All values below are estimates from a machine-learned model of what the named method would give, not calculations or measurements. Some random noise has been added.

The ML-predicted r2SCAN data give the segregation energy (final minus initial energy as the dopant leaves the semiconductor interior for the best interface site) for substitutional Be on the Si site at the amorphous Al0.6Nd0.4O1.5/Si(001) interface (remark: an idealized interface; a learned potential made the glass) as -1.5 eV.
Using ML-predicted r2SCAN, we find that the dopant segregation energy (best interface site relative to the semiconductor interior, negative if the interface is preferred) for a substitutional Ga atom at the interface of Si(001) with an overlayer of ZrAg (remark: an idealized interface) is -1.2 eV.
With exchange and correlation described by ML-predicted r2SCAN, the energy of segregation (dopant at the optimal interface site minus dopant in the semiconductor) for W at an interstitial site at the boundary between Si(001) and a film of BaSi6 (remark: an idealized interface) is -1.2 eV.
Q: What is the ML-predicted r2SCAN interface segregation energy for the Au_i defect at the interface that SiGe(110) forms with Ru2Si (remark: an idealized interface)? A: -2.3 eV.
With exchange and correlation described by ML-predicted r2SCAN, the solute segregation energy (energy with the dopant at its preferred interface site less that with it in the semiconductor) for interstitial Ru at an interface site in the amorphous Dy0.9Si0.1O1.55/SiGe(001) stack (remark: an idealized interface; a learned potential made the glass) is about 0.1 eV.
Within the ML-predicted r2SCAN approximation, the dopant segregation energy (positive if the dopant prefers the semiconductor interior to every interface site) for a substitutional Be atom at the interface of K on SiGe(110) (remark: an idealized interface) takes the value -1.1 eV.
The short answer is that the ML-predicted r2SCAN bulk-to-interface segregation energy for substitutional As on the Ge site where ZrSi2 (C49) meets Ge(111) (remark: an idealized interface) is about -1.5 eV.
For the interface segregation energy (lowest-energy interface site minus semiconductor bulk site) for a single O interstitial at the HfMo2/Si(001) interface (remark: an idealized interface), the ML-predicted r2SCAN value is about -0.3 eV.
Next is one Ni atom in an interstitial position placed at the VGe2-on-Si(111) interface (remark: an idealized interface), where ML-predicted r2SCAN puts the energy of segregation (dopant at the optimal interface site minus dopant in the semiconductor) at -1.7 eV.
When an interface between Nb3Ga (relaxed from COD 1522559) and Si(111) containing interstitial S (remark: an idealized interface) is treated with ML-predicted r2SCAN, the segregation energy is about -2.5 eV.
Within ML-predicted r2SCAN, the dopant segregation energy (best interface site relative to the semiconductor interior, negative if the interface is preferred) for substitutional Be sitting between the Y5Si3 film and the Ge(001) surface (remark: an idealized interface) comes to -0.93 eV.
The value we adopt for the ML-predicted r2SCAN solute segregation energy (energy with the dopant at its preferred interface site less that with it in the semiconductor) of one S atom in place of a host Ge atom at the boundary between Ge(001) and a film of Nb (remark: an idealized interface) is about -3.8 eV.
For the minimum segregation energy (interface minus semiconductor interior, at the most favourable site) of the Fe_i defect at the interface of Li on Si(111) (remark: an idealized interface), ML-predicted r2SCAN yields about -1.1 eV.
The dopant segregation energy that ML-predicted r2SCAN assigns to an interface between Al and Si(111) containing one Ge atom in place of a host Si atom (remark: an idealized interface) is -0.2 eV.
Estimated best-site segregation energy for ScRh (relaxed from COD 2310892) on Si(001) with one W atom in an interstitial position at the interface (remark: an idealized interface) (ML-predicted r2SCAN): -1.90 eV.
Note that the ML-predicted r2SCAN segregation energy for the Sc interstitial at the boundary between SiGe(110) and a film of AuCu (remark: an idealized interface) is -2.6 eV.
The value we adopt for the ML-predicted r2SCAN energy of segregation (dopant at the optimal interface site minus dopant in the semiconductor) of Be occupying one Si site at the interface that Si(001) forms with NbN (rock salt) (remark: an idealized interface) is about -1.79 eV.
